Wherever a method is named below, the value is a machine-learned estimate of what it would give, not a calculation or measurement. Some random noise has been added.

Our ML-r2SCAN estimate of the interfacial work of separation (both surfaces relaxed, impurity retained by the one that binds it more strongly) for the V(110)/Zr-ended 211 MAX-type Zr2SnC(0001) boundary decorated with an amount of Ti equivalent to 2/3 ML (remark: not checked against measurements) is 3.1 J/m2.
The short answer is that the ML-HSE06 trapping energy (energy released when the neutral cluster binds one more neutral interstitial) for the complex formed when interstitial H joins a cluster of one Zn substituted next to a vacancy in Ge is about 1.98 eV.
The ML-r2SCAN prediction for the relaxed separation work of a layer of TiN(001) on a substrate of Ta-ended 211 MAX-type Ta2AlC(0001) with O at 0.59 monolayer coverage sandwiched between them (remark: not checked against measurements) is about 0.7 J/m².
Note on tetragonal zirconia-type HfO2(101) coated with TiAl(101), with 6.7 B atoms per square nanometre at the boundary (remark: not checked against measurements): work of separation (relaxed, with the impurity staying on whichever surface gives the lower energy) with ML-r2SCAN is about 1.1 J/m².
The neutral-pair binding energy obtained with ML-HSE06 for substitutional Te on the O site directly beside Se at a site normally held by O in Al2O3 (C2/m) is -1.34 eV.
The entry for Y2O3 containing one Ge atom in place of a host Y atom and the C-on-O substitution as nearest neighbours records the ML-HSE06 neutral binding energy (referenced to the two isolated neutral defects, positive if pairing is favoured) as about 4.60 eV.
The ML-r2SCAN segregation energy (dopant energy at the best interface site minus that inside the semiconductor) for the In_Si substitutional defect placed at the YSi-on-SiGe(110) interface (remark: an idealized interface) is -0.6 eV.
